README: all listed values are machine-learned estimates of what the stated method would give and should not be cited as calculations or measurements. Some random noise has been added.

For Ca occupying one Zn site adjacent to the Ni_Zn substitutional defect in zinc-blende ZnTe, the pair dissociation energy (energy needed to split the neutral pair into isolated neutral defects) at the surrogate HSE06 level of theory is 0.5 eV.
The surrogate HSE06 neutral binding energy (referenced to the two isolated neutral defects, positive if pairing is favoured) for the Ta-on-In substitution as a nearest neighbour of a single B interstitial in In0.5Ga0.5As, with In and Ga in alternate (001) planes (the real alloy is mostly random) is about 1.6 eV.
For a single Al interstitial in the first coordination shell of Bi substituting for Al in AlAs (F-43m), the defect-pair binding energy (all species neutral, positive for attraction) expected from surrogate HSE06 is 0.3 eV.
The surrogate HSE06 data give the pair binding energy for interstitial O next to an interstitial Ta atom in rhombohedral LaAlO3 (remark: all defects neutral) as 5.0 eV.
Next is a defect pair in bixbyite In2O3 with W at an interstitial site next to the vanadium interstitial (remark: all defects neutral), where surrogate HSE06 puts the pairwise binding energy at about 0.8 eV.
For substitutional P on the O site and substitutional Sr on the Zn site on neighbouring sites in ZnO (P63mc), the defect-pair binding energy (all species neutral, positive for attraction) expected from surrogate HSE06 is -0.6 eV.
Result for Se at a site normally held by O adjacent to the F_O substitutional defect in rutile SnO2 (remark: all defects neutral), surrogate HSE06 level, defect-defect binding energy: about 0.09 eV.
Surrogate HSE06 pair stabilization energy (energy saved by combining two neutral defects into a neutral complex) for the 1NN complex of a single C interstitial with the Cr_Hf substitutional defect in polar orthorhombic HfO2: 3.04 eV.
At the surrogate HSE06 level, the pair binding energy (energy of the isolated neutral defects minus that of the neutral pair) for a single N atom replacing As directly beside the N_i defect in GaAs (F-43m) is 1.4 eV.
The predicted neutral binding energy (referenced to the two isolated neutral defects, positive if pairing is favoured) for vanadium at an interstitial site and Si substituting for O on neighbouring sites in rutile GeO2, using surrogate HSE06, is about 1.8 eV.
If surrogate HSE06 is used for the H interstitial in the first coordination shell of Ti at an interstitial site in La2O3, the resulting binding energy (drop in energy from two distant neutral defects to one neutral pair) is 2.29 eV.
Entry for a vacant Al site and Re occupying one Al site on neighbouring sites in LaAlO3 (remark: all defects neutral): surrogate HSE06 defect-pair binding energy = about 2.29 eV.
Surrogate HSE06 predicts the neutral binding energy (referenced to the two isolated neutral defects, positive if pairing is favoured) for Sb at a site normally held by F and substitutional Zr on the Ca site in adjacent positions in the CaF2 (Fm-3m) lattice to be about 3.1 eV.
